Compound & Theory & Remark & Young's modulus [GPa] \\
\hline
amorphous Ga₂O₃-doped ZrO₂ (4.2 mol% Ga₂O₃) & ML-r2SCAN+rVV10 & a learned potential made the glass & 139 \\
a-S₅₆Se₃₄As₁₀ & ML-r2SCAN+rVV10 & a learned potential made the glass & 10.7 \\
a-MgO-Ga₂O₃-ZnO (molar ratio 59.2:18.3:22.5) & ML-r2SCAN+rVV10 & a learned potential made the glass & 111 \\
a-La₂O₃-B₂O₃-SiO₂-Al₂O₃ (molar ratio 23.2:22.4:40:14.4) & ML-r2SCAN+rVV10 & a learned potential made the glass & 71 \\